Output of a DFT surrogate for real and hypothetical materials.

ML-DFT-r2SCAN gives hexagonal SrSi$_{4}$O$_{9}$ (space group #188) a hole eff. mass of 2.6 m_0. ML-DFT-r2SCAN gives rhombohedral WTaLa$_{2}$N (space group #160) a formation energy of -0.5 eV/atom. ML-r2SCAN+rVV10 predicts that rhombohedral Ca$_{2}$Pt$_{3}$O$_{8}$ (0001) deposited on rock-salt CdO (100) (remark: this method failed a lab check) has a separation work of 0.9 J m-2. ML-DFT-r2SCAN predicts that tetragonal NbPt$_{3}$ (space group #139) has a shear modulus of elasticity of 115 GPa.